# Surrogate-model predictions for materials that may not exist (not calculations)

According to ML-r²SCAN+rVV10 with HSE06 band edges, a film of cubic NaI(100) on rhombohedral GeSb2Te4(0001) has a conduction offset (film less substrate) of 2.75 eV.
According to ML-r²SCAN, V2Ni2Fe5 (space group I4/mmm) has a net moment of 1.085 μB/atom.
At the ML-r²SCAN level, Pt8Ni21Co8Ga3 (space group Fm-3m) shows a mean sound speed of 2.95 km/s.
According to ML-r²SCAN, AlGd3La5Ge (space group I4mm) has a mean interband ε2 from 800 to 2500 nm of 46.3.
According to ML-r²SCAN+U, TcCrF4 (space group C2/c) has an estimated gap slope with log volume of 1.30 eV.
According to ML-r²SCAN, Hf7Ge2Si (space group I4/mmm) has an interband ε2 (0.75 eV) of 45.0.
According to ML-r²SCAN, Al11CrCu24Sb (space group R3) has a net moment of 0.001 μB/atom.
According to ML-r²SCAN, Sm2Ir3Ge5 (space group Ibam) has an interband ε2 (5 eV) of 11.4.
At the ML-r²SCAN level, NaBeB3O6 (space group Pna21) shows an elastic constant (C12) of 24 GPa.
At the ML-r²SCAN level, Lu3Dy2As3P2O20 (space group P-1) (calculated at 300 K) shows a frequency below which heat is carried (50%) of 45.4 cm-1.
At the ML-r²SCAN level, Pt9Ni2Sc (space group C2/c) shows a cohesive energy of 5.77 eV/atom.
According to ML-r²SCAN+rVV10, C10H8F2O2 (space group P-1) has a gap slope with pressure of -83 meV/GPa.
At the ML-HSE06 with spin–orbit coupling level, Ga0.75In0.25Sb/Al0.1875In0.8125As on a (001) InP substrate shows an estimated first layer's gap of 0.416 eV.
According to ML-r²SCAN, VCaS3 (space group Cmc2_1) has a distance to the next conduction band of its spin of 0.02 eV.
At the ML-r²SCAN level, Pt6RhNb2 (space group C2/m) shows a states at Fermi level of 0.569 per eV per atom.
At the ML-r²SCAN level, Rh3RuSc3Zr37 (space group Fm-3m) shows a largest atomic moment of 0.275 μB.